Estimated by a model fitted to DFT

| Crystal | Functional | Remark | Result |
|---|---|---|---|
| Pnma PtSi(101) on P63/mcm Ti5Si3(10-11) | estimated r2SCAN+rVV10 | - | work of separation per unit area 3.8 J m⁻² |
| P-3m1 Ti2O(10-10) on I41/amd Sn(101) | estimated r2SCAN+rVV10 | - | work of separation per unit area 3.2 J m⁻² |
| Pm-3m LiTl(100) on Fd-3m MgIn2S4(100) | estimated r2SCAN+rVV10 | this method failed a lab check: work of separation | work of separation per unit area 1.6 J m⁻² |
| Fm-3m TaC(100) on P21/c ZrO2(110) | estimated r2SCAN+rVV10 | this method failed a lab check: work of separation | work of separation per unit area 1.3 J m⁻² |
| Im-3m Fe(110) on I4/mmm Sr4P2O(001) | estimated r2SCAN+rVV10 | this method failed a lab check: work of separation | work of separation per unit area 1.3 J m⁻² |
| Fm-3m Pt(110) on Fm-3m SrF2(110) | estimated r2SCAN+rVV10 | this method failed a lab check: work of separation | work of separation per unit area 1.2 J m⁻² |
| I41/amd Sn(100) on F-43m TiNiSn(110) | estimated r2SCAN+rVV10 | this method failed a lab check: work of separation | work of separation per unit area 2 J m⁻² |
| Pd(001) coating on Ni2B(101) | estimated r2SCAN+rVV10 | this method has passed no lab check, and failed one on pairs that react | interface separation energy 3.9 J m⁻² |